In₂NiO₄ spinel / ML-r2SCAN / electron DOS effective mass: 0.253 m_0
LaZrO2N (space group Fm-3m) / ML-r2SCAN / electron DOS effective mass: 1.07 m_0
AlBe₂F₂H₄NO₃ (space group R3, no. 146) / ML-r2SCAN+rVV10 / electron DOS effective mass: 0.54 m_0
CrW2MoO12 (space group P1) / ML-r2SCAN / electron DOS effective mass: 7.8 m_0
F₄KNa₃ (space group Cmmm, no. 65) / ML-r2SCAN+rVV10 / electron DOS effective mass: 0.52 m_0
N8H7ClO2 (space group P21) / ML-r2SCAN+rVV10 / electron DOS effective mass: 7.9 m_0
LiO₈S₂Sb (space group I4₁/a, no. 88) / ML-r2SCAN / electron DOS effective mass: 5.4 m_0
Se₄SiSn₂ (space group P2₁2₁2₁, no. 19) / ML-r2SCAN+rVV10 / electron DOS effective mass: 1.62 m_0